Crystal  Symmetry  System  Functional  Remark  Result
amorphous SiO2/HfO2 stack with an oxide layer whose cations are 50% aluminum and 50% zirconium at a combined areal density of 10.9×10¹⁴ cm⁻²  -  -  ML-r²SCAN  a learned potential made the glass; this method failed a lab check; the HfO2 is largely crystalline  threshold voltage shift ΔVth 0.038 V
(001)-oriented tetragonal Ra2LaY3Si3O14 surface  #91  from the bulk band edges  ML-HSE06  -  ionization energy 5.44 eV
amorphous As29Sb19Si7Te27S18  -  -  ML-r2SCAN+D3  a learned potential made the glass  predicted E_gap (excl. tail states) 1.30 eV
defect chalcopyrite cobalt thiogallate  -  -  ML-r2SCAN and PBEsol+U  -  low-frequency dielectric constant 9.4
1L-WSSe (Se side down)/Nb2CS2 interface  -  -  ML-r2SCAN+rVV10  -  unrelaxed W_sep 0.36 J/m^2
cubic cadmium sulfide (100) grown on cubic silicon(100), lattice match 4  -  -  ML-r2SCAN+rVV10 with HSE06 band edges  -  valence band step from the substrate to the film -1.19 eV
La5Pt2Al3  Cmcm  (001) surface  ML-r²SCAN  -  electron work function 2.99 eV
rhombohedral ordered Ba0.75Ca0.25Si2  #155  -  ML-r²SCAN  -  low-frequency dielectric constant 28.1
Rh3Mg electrode on amorphous zirconia  -  -  ML-r²SCAN  a learned potential made the glass; this method failed a lab check  metal gate effective work function 4.20 eV
tetragonal FeNiB2  #109  -  ML-r²SCAN  without LO-TO splitting  highest-frequency Γ mode without LO–TO splitting 759 cm⁻¹
orthorhombic BiN (bismuth(III) nitride)  #29  (010) slab  ML-r²SCAN  -  ionization energy 4.23 eV
cubic Ni21Os2B6  #225  neutral osmium vacancy (VOs), μ_Os at the Os-rich limit  ML-r²SCAN  -  formation energy 0.79 eV
LaTiSbO6  Pna21  -  ML-DD-r2SCANH with spin-orbit coupling  -  predicted electronic band gap 5.26 eV
(105)-oriented orthorhombic ordered Sn0.25Si0.75O2 surface  #71  from the bulk band edges  ML-r²SCAN  -  ionization energy 8.08 eV
AgAlS2  P4/nmm  Ag migration by the vacancy mechanism, charge: 1, path: the easiest  ML-r2SCAN on a learned potential's paths  -  diffusion barrier 0.16 eV
trigonal RbCeThSb3  #164  -  ML-r2SCAN+rVV10  -  shear modulus 18.9 GPa
Na2ScTl3Te6  P-3m1  -  ML-r2SCAN+rVV10  -  shear modulus 15.2 GPa
MnSc2Se4  Fd-3m  -  ML-r2SCAN, quasi-harmonic to first order  -  direction-averaged linear expansion coefficient αL(300 K) computed with the r2SCAN functional 8.3 ppm/°C
monoclinic ScAl3N4(010) [wurtzite (11-20)] on a hexagonal molybdenum ditelluride (0001) substrate  -  -  ML-r2SCAN+rVV10  this method failed a lab check  interfacial work of separation 0.44 J/m^2
SiO2/HfO2 (amorphous, oxide dipole layer with P/U = 50/50)  -  -  ML-r²SCAN  a learned potential made the glass; this method failed a lab check; the HfO2 is largely crystalline  threshold voltage shift ΔVth -0.452 V
(10-12)-oriented trigonal Cu2ScAlO4 surface  #164  from the bulk band edges  ML-HSE06  -  ionization energy 5.09 eV
tetragonal MnRh5Al4  #123  -  ML-r²SCAN  -  predicted electronic band gap 0.00 eV
amorphous In75Al18Sn7 oxide  -  -  ML-r2SCAN+rVV10  a learned potential made the glass  modulus of elasticity in tension 114 GPa
VIr3/SiGe(110) contact  -  -  ML-r2SCAN with HSE06 band edges  this method failed a lab check  Schottky barrier to the conduction band 0.78 eV